Estimates, from a fitted model

For each compound: ML-estimated mean atomic volume [Å³ per atom]; ML-estimated thermal conductivity [W/(cm K)]; ML-estimated shear modulus [gigapascals]
Ga5CuS8 is 20.5 0.034 29
Na3B5H2O10 is 10.00 0.018 25
orthorhombic NaMnH4I3O2 (space group Pcca) is 20.6 0.009 7.8
InPd2Au is 16.24 0.48 56
triclinic Ni3C9Mo2O9 (space group P-1) is 15.63 0.058 20
Sr3IrC4 is 19.65 0.033 33
Re0.89W0.11C is 10.28 0.29 240
KH2ClO is 16.40 0.014 9
Ba2BiC3O9F is 13.64 0.010 29
TlPPbSe4 (space group Pnma) is 27.9 0.0048 11
Ni3Ru is 11.63 0.63 90
TeBiAs is 29.1 0.008 22
Bi0.63Sb1.37Te1.26Se1.74 (space group R-3m) is 29.5 0.008 21
Tb2CaSi2 is 24.4 0.065 50
H4C6ClO is 10.99 0.027 5.7
Nd2PdMgO6 is 11.97 0.033 76